Task: estimate the ML-r2SCAN+U result for trigonal LaRb3S8Sb2 (space group P-3m1).
Answer: me* 0.6 m_0

Task: estimate the ML-r2SCAN+rVV10 result for monoclinic As2CdO8Zr (space group C2/m).
Answer: me* 0.5 m_0

Task: estimate the ML-r2SCAN+U result for tetragonal Be2O5Rb6 (space group P42/mnm).
Answer: me* 0.5 m_0

Task: estimate the ML-r2SCAN+rVV10 result for hexagonal BaBr8Mg3 (space group P-62m).
Answer: me* 0.4 m_0